Compound & Space group & Method & Result \\
\hline
Cs2MoI3F3 & P-3m1 & ML-r²SCAN+U & hole effective mass 2.56 m_0 \\
KOCN (potassium cyanate) & No. 46 & ML-r2SCAN meta-GGA & hole effective mass 4.6 m_0 \\
Sn$_{3}$BeCu$_{2}$S$_{8}$ & No. 2 & ML-r2SCAN meta-GGA & hole effective mass 1.08 m_0 \\
Cu$_{2}$SiO$_{4}$ & No. 141 & ML-r2SCAN meta-GGA & hole effective mass 5.0 m_0 \\
Zn$_{2}$YGdAs$_{2}$S$_{2}$ & No. 99 & ML-r2SCAN meta-GGA & hole effective mass 0.40 m_0 \\
Ca$_{2}$AsI & No. 166 & ML-r²SCAN+rVV10 & hole effective mass 1.45 m_0 \\
Mg$_{4}$SiN$_{4}$ & No. 63 & ML-r²SCAN, without spin-orbit coupling, averaged at 300 K, over all directions & average effective mass of holes 1.89 m_0 \\
Mg$_{2}$Rb$_{3}$ICl$_{6}$ & No. 176 & ML-r²SCAN+rVV10 & hole effective mass 3.23 m_0 \\
PtSrH$_{2}$Cl$_{8}$ & No. 2 & ML-r²SCAN+rVV10 & hole effective mass 3.9 m_0 \\
ZnMnF$_{4}$ & No. 14 & ML-r2SCAN meta-GGA & hole effective mass 8.4 m_0 \\
NaH2PO4 & P21/c & ML-r2SCAN meta-GGA & hole effective mass 16.7 m_0 \\
TaRbBrCl$_{3}$O & No. 2 & ML-r²SCAN+rVV10 & hole effective mass 3.5 m_0 \\
VCoO$_{4}$ & No. 63 & ML-r²SCAN+U & hole effective mass 2.83 m_0 \\
YGeW$_{2}$O$_{8}$ & No. 2 & ML-r2SCAN meta-GGA & hole effective mass 6.0 m_0 \\
B$_{2}$O$_{3}$NH$_{3}$ & No. 146 & ML-r2SCAN meta-GGA & hole effective mass 4.8 m_0 \\
Cu$_{6}$V$_{9}$Nb$_{3}$Mn$_{6}$O$_{44}$ & No. 159 & ML-r²SCAN+U & hole effective mass 10.8 m_0 \\
VRbCsS$_{3}$ & No. 12 & ML-r²SCAN+rVV10 & hole effective mass 7.6 m_0 \\
GaGeSbO$_{6}$ & No. 102 & ML-r2SCAN meta-GGA & hole effective mass 1.49 m_0 \\
Be$_{3}$HgO$_{4}$ & No. 8 & ML-r²SCAN+rVV10 & hole effective mass 1.53 m_0 \\
Cs2SiB4S9 & R-3m & ML-r²SCAN+rVV10 & hole effective mass 2.89 m_0 \\
Mg(OH)$_{2}$ (magnesium dihydroxide) & No. 186 & ML-r²SCAN+U+rVV10 & hole effective mass 2.81 m_0 \\
Ge3H8N10O4 & P-1 & ML-r²SCAN+rVV10 & hole effective mass 7.9 m_0 \\
orthorhombic Sm$_{2}$SnO$_{5}$ & Pbam & ML-r2SCAN meta-GGA & hole effective mass 2.55 m_0 \\
CoAg$_{2}$CaF$_{6}$ & No. 141 & ML-r2SCAN meta-GGA & hole effective mass 14.6 m_0 \\